ML-r2SCAN with HSE06's shift gives amorphous Te0.54Ge0.28Se0.18 (remark: a learned potential made the glass; this method failed a lab check) an estimated E_Tauc of 0.7 eV. ML-r2SCAN with HSE06's shift predicts that amorphous Ta69Ba26Co5 oxide (remark: a learned potential made the glass; this method failed a lab check) has an estimated E_Tauc of 4.8 eV. ML-r2SCAN with HSE06's shift predicts that amorphous silicon aluminum oxynitride (Si0.6Al0.4O1.377N0.282) (remark: a learned potential made the glass; this method failed a lab check) has an estimated E_Tauc of 5.8 eV. ML-r2SCAN with HSE06's shift predicts that amorphous Se0.52Ta0.33Al0.15 (remark: a learned potential made the glass; this method failed a lab check) has an estimated E_Tauc of 2.2 eV. ML-r2SCAN with HSE06's shift predicts that amorphous Ti58Al36Nb6 oxide (remark: a learned potential made the glass; this method failed a lab check) has an estimated E_Tauc of 4.1 eV. ML-r2SCAN with HSE06's shift predicts that amorphous Se0.75As0.19Te0.03Ge0.03 (remark: a learned potential made the glass; this method failed a lab check) has an estimated E_Tauc of 1.5 eV. ML-r2SCAN with HSE06's shift predicts that amorphous gallium strontium oxynitride (Ga0.84Sr0.16O0.652N0.512) (remark: a learned potential made the glass; this method failed a lab check) has an estimated E_Tauc of 2.8 eV. ML-r2SCAN with HSE06's shift gives amorphous Si0.54Zr0.17Mg0.16Al0.13O1.78 (remark: a learned potential made the glass; this method failed a lab check) an estimated E_Tauc of 5.8 eV. ML-r2SCAN with HSE06's shift predicts that amorphous Bi0.57Pb0.22W0.21O1.71 (remark: a learned potential made the glass; this method failed a lab check) has an estimated E_Tauc of 3.3 eV. ML-r2SCAN with HSE06's shift gives amorphous Te0.28S0.27Si0.25Ge0.2 (remark: a learned potential made the glass; this method failed a lab check) an estimated E_Tauc of 1.1 eV. ML-r2SCAN with HSE06's shift gives amorphous zirconium silicon bismuth oxynitride (Zr0.44Si0.36Bi0.2O0.76N0.76) (remark: a learned potential made the glass; this method failed a lab check) an estimated E_Tauc of 3.1 eV. ML-r2SCAN with HSE06's shift predicts that amorphous Al68Ag19P13 oxide (remark: a learned potential made the glass; this method failed a lab check) has an estimated E_Tauc of 4.6 eV. ML-r2SCAN with HSE06's shift predicts that amorphous Zr97Si3 oxynitride with 42% N (remark: a learned potential made the glass; this method failed a lab check) has an estimated E_Tauc of 3.1 eV. ML-r2SCAN with HSE06's shift gives amorphous TiZrOx (Ti:Zr = 86:14) (remark: a learned potential made the glass; this method failed a lab check) an estimated E_Tauc of 4.0 eV. ML-r2SCAN with HSE06's shift gives amorphous Sn59In21Zn11Hf9 oxide (remark: a learned potential made the glass; this method failed a lab check) an estimated E_Tauc of 2.4 eV. ML-r2SCAN with HSE06's shift gives amorphous Sn0.73Ti0.27Ox (remark: a learned potential made the glass; this method failed a lab check) an estimated E_Tauc of 3.2 eV. ML-r2SCAN with HSE06's shift predicts that amorphous Si53Sr37Al10 oxide (remark: a learned potential made the glass; this method failed a lab check) has an estimated E_Tauc of 6.1 eV. ML-r2SCAN with HSE06's shift predicts that amorphous Al25Te30Se45 (remark: a learned potential made the glass; this method failed a lab check) has an estimated E_Tauc of 1.0 eV. ML-r2SCAN with HSE06's shift predicts that amorphous W55Te45 oxide (remark: a learned potential made the glass; this method failed a lab check) has an estimated E_Tauc of 3.7 eV. ML-r2SCAN with HSE06's shift predicts that amorphous La0.36Al0.31Nb0.2Zr0.13O1.77 (remark: a learned potential made the glass; this method failed a lab check) has an estimated E_Tauc of 4.7 eV. ML-r2SCAN with HSE06's shift gives amorphous Zn0.63Ti0.22Ga0.15O1.29 (remark: a learned potential made the glass; this method failed a lab check) an estimated E_Tauc of 3.6 eV. ML-r2SCAN with HSE06's shift predicts that amorphous 71SiO2-11Na2O-9Y2O3-9B2O3 (mol%) (remark: a learned potential made the glass; this method failed a lab check) has an estimated E_Tauc of 6.6 eV. ML-r2SCAN with HSE06's shift predicts that amorphous La64Hf36 oxide (remark: a learned potential made the glass; this method failed a lab check) has an estimated E_Tauc of 5.3 eV. ML-r2SCAN with HSE06's shift predicts that amorphous Hf0.84Ba0.16Ox (remark: a learned potential made the glass; this method failed a lab check) has an estimated E_Tauc of 5.5 eV. ML-r2SCAN with HSE06's shift predicts that amorphous La0.88Zr0.12Ox (remark: a learned potential made the glass; this method failed a lab check) has an estimated E_Tauc of 5.0 eV. ML-r2SCAN with HSE06's shift predicts that amorphous Ta50La28Si22 oxide (remark: a learned potential made the glass; this method failed a lab check) has an estimated E_Tauc of 5.1 eV. ML-r2SCAN with HSE06's shift predicts that amorphous Ag0.91As0.09 (remark: a learned potential made the glass; this method failed a lab check) has an estimated E_Tauc of 1.9 eV. ML-r2SCAN with HSE06's shift gives amorphous silicon strontium lanthanum oxynitride (Si0.47Sr0.36La0.17O1.15N0.27) (remark: a learned potential made the glass; this method failed a lab check) an estimated E_Tauc of 4.6 eV. ML-r2SCAN with HSE06's shift gives amorphous As0.5Zn0.26In0.24 (remark: a learned potential made the glass; this method failed a lab check) an estimated E_Tauc of 0.9 eV. ML-r2SCAN with HSE06's shift predicts that amorphous Al0.48La0.28Hf0.16Ti0.08O1.62 (remark: a learned potential made the glass; this method failed a lab check) has an estimated E_Tauc of 4.7 eV. ML-r2SCAN with HSE06's shift gives amorphous silicon zirconium oxynitride (Si0.8Zr0.2O1.581N0.279) (remark: a learned potential made the glass; this method failed a lab check) an estimated E_Tauc of 4.7 eV. ML-r2SCAN with HSE06's shift gives amorphous Te0.57S0.39In0.04 (remark: a learned potential made the glass; this method failed a lab check) an estimated E_Tauc of 0.6 eV.